Every entry in this file is a machine-learned estimate of what the listed functional would return, not a calculated or measured result. Some random noise has been added.

Evaluating the relaxed work of separation (impurity left on the energetically preferred surface) for a layer of Cu(111) on a substrate of aluminium diboride-type MgB2(10-11) with B at a dose of 3.0e14 cm^-2 sandwiched between them (remark: not checked against measurements) with ML-estimated r2SCAN gives about 2.38 J/m².
The ML-estimated r2SCAN+rVV10 data give the relaxed work of separation (cost per unit area of detaching the film, with the impurity on the more favourable face) for an overlayer of Tl(0001) on Mo2C(110) (ζ-Fe2N structure) with 0.91 ML of Ti at the buried interface (remark: this method has passed no lab check, and failed one on pairs that react) as about 2.4 J/m².
The ML-estimated r2SCAN+rVV10 functional places the interfacial work of separation (both surfaces relaxed, impurity retained by the one that binds it more strongly) for a film of Pt(111) on Li2O(111) (antifluorite structure) with 12.7 atoms of B per square nanometre at the interface (remark: this method failed a lab check: a work of adhesion's change between two substrates) at 1.5 J/m2.
The predicted film-substrate work of separation (including relaxation, with the impurity remaining on the surface where it is more stable) for an interface holding Al at an areal density of 7.6 nm^-2 between Ag(001) and corundum-type In2O3(0001) (remark: not checked against measurements), using ML-estimated r2SCAN, is about 1.4 J/m².
